Estimated by a model fitted to DFT

Crystal; System; Method; Energy barrier for diffusion (excluding formation) [eV]
WS2; F(i)(+1), bulk 2H; ML-estimated r2SCAN; 1.26
monoclinic ZrO2; Ge interstitial carrying total charge +2; estimated HSE06; 2.94